glassy S-P-Se-Ge (27 at.% P, 16 at.% Se and 12 at.% Ge, balance S) | an ML model of a learned potential | mass per unit volume 2.76 g/cm³
Dy1 S2 Tl1 [R-3m, No. 166] | ML-r²SCAN+rVV10 | heat of formation -1.76 eV per atom